The numbers that follow are not calculations or measurements: all are machine-learned estimates of what the specified method would give. Some random noise has been added.

For an interstitial Pd atom at the plane of contact between NbC and SiGe(110) (remark: an idealized interface), the segregation energy per atom (most stable interface position minus a position inside the semiconductor) at the ML-estimated DFT (r2SCAN) level of theory is -1.9 eV.
Estimated pairing energy (neutral pair from neutral constituents, isolated defects minus complex) for a complex of a substitutional Fe impurity and a substitutional C impurity in Ge (ML-estimated hybrid DFT (HSE06)): about 1.0 eV.
According to ML-estimated r2SCAN+rVV10, the work of separation for In(101) on ZrO$_2$(111) (baddeleyite structure) with 12.8 atoms/nm² of B where the two meet (remark: this method failed a lab check: a work of adhesion's change between two substrates) equals 0.79 J/m^2.
The ML-estimated r2SCAN+rVV10 number for the relaxed film-substrate work of separation of the Sn(100)/LiNbO$_3$(11$\bar{2}$0) (lithium niobate type) boundary decorated with 1.2e15 atoms/cm² of H (remark: this method failed a lab check: a work of adhesion's change between two substrates) is about 0.3 J/m^2.
In this work, the dopant segregation energy (best interface site relative to the semiconductor interior, negative if the interface is preferred) for Ni at an interstitial site where Al meets Si(111) (remark: an idealized interface) at the ML-estimated DFT (r2SCAN) level is -1.73 eV.
The predicted pairwise binding energy for the nearest-neighbour configuration of substitutional C on the Se site and an adsorbed N atom in 1L MoSe$_2$ (remark: all defects neutral), using ML-estimated hybrid DFT (HSE06), is 2.5 eV.
Using ML-estimated hybrid DFT (HSE06), we find that the pair binding energy (> 0 is attractive) for neutral pair from neutral constituents for a vacancy of Ga next to interstitial Au in InGaZnO4 (P2/m, an ordered alloy) is 5.2 eV.
Applied to the complex formed by palladium at the boron position and sulfur at the nitrogen position (Pd$_{\mathrm{B}}$–S$_{\mathrm{N}}$) in zinc-blende BN, ML-estimated hybrid DFT (HSE06) gives the binding energy (positive if they attract) (between neutral defects) as 1.4 eV.
As for the complex formed by substitutional Cr and substitutional W (CrGe–WGe) in diamond-cubic Ge, the pairing energy (positive means attraction) for neutral defects with ML-estimated hybrid DFT (HSE06) comes out at 1.66 eV.
Modelling Cu$_3$Au(111) deposited over 3.0 atoms/nm² of B on VB(101) (CrB type) (remark: this method has passed no lab check, and failed one on pairs that react) with ML-estimated r2SCAN+rVV10, one finds that the relaxed adhesion energy (work per area to split the interface, minimized over which surface keeps the impurity) is 3.6 J/m^2.
For reference, the ML-estimated hybrid DFT (HSE06) binding energy (> 0 is attractive) for neutral pair from neutral constituents for interstitial Sc next to interstitial Zn in 3C-SiC (F-43m) is 1.8 eV.
